Estimated by a model fitted to DFT

P63/mmc Hf(10-10) on R-3m PdCoO2(01-15) by ML-predicted r2SCAN+rVV10 → work of separation 5 J/m²
R-3c Ni3C(01-12) on P-31m CaSb2O6(11-20) by ML-predicted r2SCAN+rVV10 (remark: this method failed a lab check: work of separation) → work of separation 2.3 J/m²